According to ML-r2SCAN, Nd5O10Te2Br3 (R3) has an average ħω_LO of 37.3 meV.